Please note that all values here are machine-learned estimates of the indicated method's results, not actual calculations or measurements. Some random noise has been added.

ML-r2SCAN puts the separation energy per unit area (after relaxation, impurity kept on the side that minimizes the energy) for the Co(0001)/HfO2(001) (tetragonal zirconia structure) interface with 3.1e14 N atoms per square centimetre (remark: not checked against measurements) at 1.03 J/m2.
The ML-HSE06 complex binding energy (sum of the two neutral formation energies minus that of the neutral pair) for As at a site normally held by S and substitutional Nb on the Mo site side by side in monolayer MoS2 is 0.76 eV.
According to ML-r2SCAN, the segregation energy per dopant atom for a substitutional S atom located at the Ge(001)/Mo boundary (remark: an idealized interface) equals -2.21 eV.
Applied to the NiAl(110)-on-molybdenum disilicide-type WSi2(001) interface carrying S at a coverage of 3/4 ML (remark: this method has passed no lab check, and failed one on pairs that react), ML-r2SCAN+rVV10 gives the work of separation after relaxation as 2.3 J/m².
ML-r2SCAN puts the relaxed work of adhesion for Au(111) on Si-ended La2SiO5(010) (X1 oxyorthosilicate structure) with Ti at a coverage of 0.59 ML between them (remark: not checked against measurements) at 1.6 J/m2.
If ML-r2SCAN is used for interstitial Na at the interface of Ge(001) with an overlayer of CoSi2 (remark: an idealized interface), the resulting segregation energy (minimum dopant energy over interface sites minus its energy within the semiconductor) is -1.9 eV.
With the ML-r2SCAN functional, the interfacial work of separation for the Cu(001)/corundum-type Al2O3(11-20) stack with F at 1/4 monolayer coverage between the layers (remark: not checked against measurements) works out to 1.72 J/m².
The defect-pair binding energy that ML-HSE06 assigns to GaP containing Sb occupying one P site and one Cu atom in an interstitial position as nearest neighbours (remark: all defects neutral) is 0.01 eV.
